Surrogate-model predictions for real and hypothetical materials (not first-principles results).

At the ML-r²SCAN level, Al16Cr2Si2Rh5 (Fm-3m) shows a K$_0$ of 133 GPa.
At the ML-r2SCAN+D4 level, Mg$_2$SeO (No. 55) shows a K$_0$ of 85 GPa.
According to ML-r2SCAN+rVV10, the mercury indium sulfide Hg$_3$In$_4$S (No. 65) has a K$_0$ of 43.8 GPa.
At the ML-r2SCAN+U level, the zinc gold chromium oxide ZnAuCrO$_4$ (No. 74) shows a K$_0$ of 165 GPa.